Estimates from a network trained on simulations.

Formula & Space group & Method & Magnetic moment [μB per atom] \\
\hline
MgCo2NiC & P4/mmm & ML-DFT-r2SCAN & 0.000 \\
tetragonal Ag6 Ca1 Ge2 & P4/mmm & ML-DFT-r2SCAN & 0.000 \\